Machine-learning estimates, not calculations

C on Hf's site next to interstitial H in HfO2 in Pca21 was studied in ML-estimated HSE06, where its binding energy (positive if they attract) (C_Hf(-2) + H_i(-1) → C_Hf–H_i(-3)) equals 1.9 eV.
A magnesium-on-carbon substitution neighboring silicon on the carbon site in 4H-carborundum in P63mc was studied in estimated HSE06, where its binding energy (positive if they attract) (Fermi level at mid-gap) equals 0.72 eV.
Within surrogate HSE06, a fluorine-on-oxygen substitution neighboring an interstitial chromium atom in hexagonal lanthanum(III) oxide (remark: shallow levels aren't counted) is found to have a transition level below conduction band (+4/+3) of 3.53 eV.
An arsenic-on-gallium substitution neighboring a nitrogen-on-oxygen substitution in β-gallia in C2/m was studied in estimated HSE06 (remark: shallow levels aren't counted), where its transition level above valence band (+5/+3) equals 0.46 eV.
A silicon-on-germanium substitution neighboring an interstitial vanadium atom in rutile germanium oxide in P42/mnm was studied in ML-predicted HSE06 (remark: shallow levels aren't counted), where its transition level above valence band (+2/+1) equals 2.83 eV.
Within estimated HSE06, an arsenic-on-gallium substitution neighboring a sulfur-on-phosphorus substitution in GaP (gallium monophosphide) is found to have a binding energy (positive if they attract) (As_Ga(0) + S_P(+1) + 2 e⁻ → As_Ga–S_P(-1)) of 0.75 eV.
An interstitial carbon atom neighboring an interstitial chlorine atom in cubic yttrium(III) oxide in Ia-3 was studied in ML-estimated HSE06 (remark: shallow levels aren't counted), where its transition level above valence band (+3/+1) equals 2.62 eV.
Al on Mo's site next to interstitial F in 2H-MoS2 in P63/mmc was studied in ML-estimated HSE06 (remark: shallow levels aren't counted), where its transition level below conduction band (-2/-3) equals 0.37 eV.
An oxygen-on-nitrogen substitution neighboring a gallium interstitial in GaN (gallium mononitride) was studied in estimated HSE06, where its binding energy (positive if they attract) (O_N(+1) + Ga_i(+1) → O_N–Ga_i(+2)) equals -0.3 eV.
Within estimated HSE06, a phosphorus-on-silicon substitution neighboring a zinc-on-silicon substitution in Si2N2O (disilicon dinitride oxide) in Cmc21 (remark: shallow levels aren't counted) is found to have a transition level above valence band (+1/0) of 0.38 eV.
Within ML-HSE06, bismuth on a lattice site neighboring an interstitial chromium atom in Si (elemental silicon) (remark: shallow levels aren't counted) is found to have a transition level above valence band (+2/+1) of 0.53 eV.
Within ML-estimated HSE06, fluorine on a lattice site neighboring tin on a lattice site in cubic diamond (carbon) (remark: shallow levels aren't counted) is found to have a transition level above valence band (0/-1) of 2.96 eV.
O on N's site next to interstitial Cl in h-BN in P63/mmc was studied in ML-HSE06 (remark: shallow levels aren't counted), where its transition level below conduction band (+1/0) equals 4.08 eV.
Within ML-estimated HSE06, a tin-on-aluminum substitution neighboring an interstitial chlorine atom in AlN (aluminium nitride) is found to have a binding energy (positive if they attract) (Sn_Al(-1) + Cl_i(-1) → Sn_Al–Cl_i(-2)) of 0.37 eV.
Within surrogate r²SCAN, Mo migration by the interstitial mechanism in Al2O3 in C2/m (θ-phase, charge +3) is found to have a migration barrier of 1.63 eV.
P on O's site next to Si on Zr's site in monoclinic ZrO2 in P21/c was studied in ML-predicted HSE06 (remark: shallow levels aren't counted), where its transition level below conduction band (+3/-1) equals 2.38 eV.